| Compound | Space group | Theory | Birefringence |
|---|---|---|---|
| CuTbNdSe3 | Cc | ML-DFT-r2SCAN | 0.148 |
| Np3NaCs4O12 | I4/mmm | ML-r²SCAN and HSE06 | 0.046 |
| BeCu2GeS4 | I-42m | ML-DFT-r2SCAN | 0.122 |
| HfLi4S4 | Cmc21 | ML-r²SCAN and PBEsol+U | 0.079 |